Machine-learning estimates, not calculations

With ML-predicted HSE06, we obtain for interstitial Co next to interstitial H in α-Al2O3 a complex binding energy, Co_i(+2) + H_i(+1) → Co_i–H_i(+3) of -0.61 eV. Calculations on Cu_i [0] in HfO2 (polar orthorhombic) with surrogate r2SCAN yield a migration barrier of 1.2 eV.